Output of a DFT surrogate for materials that may not exist (not first-principles results).

When amorphous 36.1In2O3–43.5SnO2–20.4GeO2 (mol%) is calculated with ML-r2SCAN (remark: a learned potential made the glass), the static relative permittivity εr is 15.
When diamond-structured C (111) covered by Pb (111) is calculated with ML-r2SCAN+rVV10 (remark: this method failed a lab check), the interfacial cleavage energy is 0.5 J m-2.
When amorphous B74Ba22Al4 oxide is calculated with ML-r2SCAN with HSE06's shift (remark: a learned potential made the glass; this method failed a lab check), the predicted Tauc bandgap Eg is 6.7 eV.
We ran ML-r2SCAN on Ni2InSi2 (I4/mmm) and found that its Drude plasma frequency is 5.8 eV.
When the Si0.125Ge0.875/Si0.15625Ge0.75Sn0.09375 heterojunction, strained to Ge (001) is calculated with ML-HSE06 + SOC (remark: this method failed a lab check), the conduction band offset Ec(Si0.15625Ge0.75Sn0.09375) − Ec(Si0.125Ge0.875) is 0.0 eV.
When the neutral V_{Ni} defect in Y12Ni6Ag (Im-3) (Ni-rich) is calculated with ML-r2SCAN, the formation energy is 1.0 eV.
When Cs2Li3H12Rh5Cl18 (P2/c) is calculated with ML-r2SCAN+rVV10, the compression modulus is 17 GPa.
We ran ML-HSE06 + SOC on the Al0.0625Ga0.9375As0.8125P0.1875/GaSb heterojunction, strained to GaAs (001) (remark: this method failed a lab check) and found that its conduction band offset Ec(GaSb) − Ec(Al0.0625Ga0.9375As0.8125P0.1875) is 0.1 eV.